crystal, space group, system, functional, remark, result
rhombohedral Sb2Te2Se(0001)/orthorhombic PdP2O6(210) heterointerface, -, -, ML-r2SCAN+rVV10 with HSE06 band edges, -, VBO (film − the substrate) 1.7 eV
corundum-type Mg4Nb2O9, -, Co_Mg center, ML-r2SCAN with HSE06 band edges, further charges may be stable, (0/-1) charge transition level above the VBM 4.6 eV
(21-30)-oriented hexagonal Hf3Zr3VBi2 surface, P-62m, -, ML-r2SCAN, -, E_vac − E_F 3.5 eV
"β-In0.5Ga1.5O3/β-Al1.5Ga0.5O3 heterojunction, coherently strained to (001)-oriented β-Al1.5Ga0.5O3", -, -, an ML model of a dielectric-dependent hybrid + spin-orbit coupling, this method failed a lab check, VBO (first layer − the second layer) 0.5 eV
ScGe on CdS(0001), -, -, ML-r2SCAN with HSE06 band edges, this method failed a lab check, electron injection barrier -0.3 eV
monoclinic LiTlPaS3, P2, at a temperature of 300 K, ML-r2SCAN, -, k_L (no isotope scattering) 1.1 W/(m·K)
monoclinic Ni2Ag5Bi2Au5F24, Cm, -, ML-r2SCAN+U, -, effective mass (holes) 8 mₑ
"a-Ga–Al–W–Zn–O (16.4 at.% Ga, 10.1 at.% Al, 6 at.% W, 4.9 at.% Zn and 62.6 at.% O)", -, -, ML-r2SCAN with HSE06's shift, a learned potential made the glass; this method failed a lab check, predicted Tauc gap energy E_T 4.3 eV
a-SiO2/a-HfO2 interface with Mg–P oxide interlayer (cation ratio 75:25), -, -, ML-r2SCAN, a learned potential made the glass; this method failed a lab check; the HfO2 is largely crystalline, ΔV_T -0.31 V
(017)-oriented orthorhombic Tl2In2P2I surface, Immm, -, ML-r2SCAN+rVV10, -, E_vac − E_F 4.2 eV
K4Al3Si3O12Cl sodalite, -, -, ML-r2SCAN, -, electron effective mass 0.5 mₑ
"cubic CaTe(100)/tetragonal PtS(001), coincidence cell 2", -, -, ML-r2SCAN+rVV10, this method failed a lab check, work of separation per unit area 0.6 J/m2
orthorhombic InFeO3, Cmce, "vacancy-mediated oxygen self-diffusion, ion charge: -2, path: the easiest", ML-r2SCAN on a learned potential's paths, -, migration barrier E_m 0.8 eV
(001)-oriented orthorhombic Cr3TeSe2 surface, Cmcm, -, ML-r2SCAN+rVV10, -, E_vac − E_F 4.6 eV
monoclinic Pd48GeP15, Cm, -, ML-r2SCAN, -, intraband plasma frequency 2.4 eV
rhombohedral YZr3F15, R-3c, -, ML-r2SCAN, without LO-TO splitting, ω_max(Γ) 630 1/cm
Sc3Ga3Pd2, P4/mmm, -, ML-r2SCAN, -, shear modulus 46 GPa
tetragonal LaLuBe2GeO7, P-421m, -, ML-r2SCAN, -, effective mass (holes) 5 mₑ
hexagonal YbAgSn, P63mc, -, ML-r2SCAN+rVV10, -, shear modulus 38 GPa
cubic Sc3InN(100)/orthorhombic As2O5(101), -, -, ML-r2SCAN+rVV10 with HSE06 band edges, this method failed a lab check, electron injection barrier 0.3 eV
CsCuCrF6, Imma, -, ML-r2SCAN+U, without LO-TO splitting, ω_max(Γ) 597 1/cm
orthorhombic SrMnO2, Cmc21, -, ML-r2SCAN, -, shear modulus 38 GPa
"PbHf0.75Sn0.25O3/CaZrO3 heterojunction, coherently strained to (001)-oriented LaGaO3", -, -, an ML model of a dielectric-dependent hybrid + spin-orbit coupling, this method failed a lab check, VBO (first layer − the second layer) 1.1 eV
amorphous Zr58Y22P20 oxide, -, -, ML-r2SCAN+rVV10, a learned potential made the glass, elastic modulus 110 GPa
"a-Ti–Lu–O–N (29 at.% Ti, 12.4 at.% Lu, 22.2 at.% O and 36.3 at.% N)", -, -, ML-r2SCAN with HSE06's shift, a learned potential made the glass; this method failed a lab check, predicted Tauc gap energy E_T 2.9 eV
(110)-oriented fcc indium surface, -, -, ML-r2SCAN, -, E_vac − E_F 4.0 eV
amorphous Y35La33Cu23Zr9 oxide, -, -, ML-r2SCAN, a learned potential made the glass, dielectric constant κ (static) 21
monoclinic RbV3Mo2O14, Cm, -, ML-HSE06, -, predicted energy gap 3.1 eV
hexagonal PdTe(10-10)/rhombohedral Bi2Se3(0001), -, -, ML-r2SCAN+rVV10 with HSE06 band edges, this method failed a lab check, electron injection barrier -0.6 eV
tetragonal LiCaP, P4/nmm, -, ML-HSE06 + spin-orbit coupling, -, effective mass (holes) 0.5 mₑ
amorphous Ca0.7Si0.3O1.3 on monolayer MoS2, -, -, ML-r2SCAN with hybrid band edges, a learned potential made the glass; this method failed a lab check, CBO (insulator − the semiconductor) 3.5 eV
TiNi6Ge2B2Os, R3m, -, ML-r2SCAN, -, predicted energy gap 0.0 eV